{"compound": "Sb", "space_group": "R-3m, No. 166", "system": "dilute Sc solute", "method": "ML-r2SCAN+rVV10", "dissolution energy from the elemental solute [eV]": -0.68}